Estimates for ideal, clean interfaces

P42/mnm GeO2(100) on F-43m ZnS(100) by ML-r2SCAN+rVV10 => ideal work of separation 0.49 J m-2
film of Li (100) on Ti5Si4 (001) by ML-r2SCAN+rVV10 => ideal work of separation 2 J m-2
film of ZnSiAs2 (110) on InGaSb2 (100) [zincblende (110)] by ML-r2SCAN+rVV10 => ideal work of separation 0.74 J m-2
film of Sr2In2O5 (100) on BaHfN2 (001) by ML-r2SCAN+rVV10 => ideal work of separation 1.89 J m-2
Pm-3m YZn(100) on Pm-3n Mo3Si(100) by ML-r2SCAN+rVV10 => ideal work of separation 3.92 J m-2
film of LaPt2 (111) on NiB (010) by ML-r2SCAN+rVV10 => ideal work of separation 2.87 J m-2
film of CaH2 (100) on CaO (100) by ML-r2SCAN+rVV10 => ideal work of separation 1 J m-2
I41/amd GdVO4(110) on P63/mmc Sc2O2S(0001) by ML-r2SCAN+rVV10 => ideal work of separation 1.1 J m-2